Rough figures, taken from calculations and perturbed at random

According to approximate HSE06, the 1NN complex of the H interstitial with the Ti_Mg substitutional defect in rock-salt MgO has an energy of the 0/-1 transition above the valence band top of 5.47 eV.
According to approximate HSE06, interstitially diffusing H [-1] in ZrO2 (monoclinic) has a rate-limiting migration barrier (within the (1 0 0) plane) of 1.25 eV.
At the approximate HSE06 level, Ga interstitial carrying total charge +1 in orthorhombic Si2N2O shows an energy barrier for diffusion (excluding formation) (along [0 0 1]) of 1.04 eV.
According to approximate HSE06, the nearest-neighbour pair of Bi substituting for Ge and C on the Ge sublattice in diamond-cubic Ge has a complex binding energy with E_F at the conduction band's bottom of 0.3 eV.
According to approximate r2SCAN, Ge in interstitial configuration with charge +4 in orthorhombic YF3 has an energy barrier for diffusion (excluding formation) (along [0 1 0]) of 2.27 eV.
At the approximate HSE06 level, Si substituting for B immediately neighbouring the Mg-on-B substitution in bulk hexagonal BN (remark: the host may rearrange around Mg_B–Si_B(-1); the host may rearrange around Mg_B–Si_B(-2)) shows a ε(-1/-2) − E_V of 4.36 eV.
According to approximate HSE06, P on Si's site next to P on Si's site in zircon-type HfSiO4 has a binding energy (positive if they attract) (Fermi level at the valence band's top) of -0.53 eV.
According to approximate HSE06, C on the Si sublattice paired with Al occupying one Si site at nearest-neighbour distance in beta-Si3N4 (P63/m) has a -1/-2 ionization level above the VBM of 4.65 eV.
At the approximate HSE06 level, vacancy-mediated Se_Si (V_Si partner) in the -2 charge state in SiC (P63mc) (4H) shows an activation energy for migration (within the (0 0 1) plane) of 5.29 eV.
According to approximate HSE06, the V_Hf defect adjacent to F substituting for O in monoclinic HfO2 (remark: v_Hf(-4) may not be converged) has a binding energy when E_F lies at mid-gap of 1.94 eV.
According to approximate HSE06, a nearest-neighbor pair of a V_Si vacancy and a vacancy on the Si site in Si-I has a ε(+1/0) referenced to the valence band edge of -0.12 eV.
At the approximate HSE06 level, Cl on O's site next to F on O's site in alpha-Al2O3 shows an energy lowering upon pairing, Cl_O(+1) + F_O(-1) → Cl_O–F_O(0) of 1.06 eV.
At the approximate r2SCAN level, diffusing As interstitials carrying total charge +5 in β-Ga2O3 (remark: r2SCAN's barrier changed by +0.31 eV from the smaller supercell to the larger, so it may not be converged in the cell's size; In r2SCAN a form with the displaced host atom further from the guest, or the host further rearranged, lies up to 0.4 eV below the lowest compact form) shows a rate-limiting migration barrier (along [0 0 1]) of 1.32 eV.
At the approximate HSE06 level, the nearest-neighbour pair of the C-on-O substitution and La substituting for Zr in Hf0.5Zr0.5O2 in hafnia's polar orthorhombic form, with Hf and Zr in alternate (001) planes shows a defect-pair binding energy for C_O(+2) + La_Zr(-1) → C_O–La_Zr(+1) of 1.07 eV.
According to approximate HSE06, the Nb_Ti-V_Sr complex in tetragonal SrTiO3 (remark: sensitive to the host's soft mode; the perfect host can distort, which the reference lacks) has a binding energy at E_F = mid-gap of 0.29 eV.
At the approximate HSE06 level, a S atom occupying an O site next to a Si_Zn substitution in wurtzite ZnO shows a neutral-state association energy of -0.89 eV.